ML-r2SCAN with hybrid band edges predicts that the Sc0.7Mg0.3O0.82N0.35/SiGe3 interface (remark: a learned potential made the glass; this method failed a lab check) has an electron barrier of 1.80 eV. ML-HSE06 with spin–orbit coupling gives In0.125Al0.875N/GaN on ZnO(0001) (remark: this method failed a lab check) an electron barrier from the first layer into the second of -0.67 eV. ML-r2SCAN+rVV10 with HSE06 band edges gives a scandium dodecaboride (110)/InGaO3(0001) stack (remark: this method failed a lab check) an electron barrier of -0.29 eV. ML-r2SCAN+rVV10 gives BaCeI6 (#163) a shear modulus of 5.2 GPa.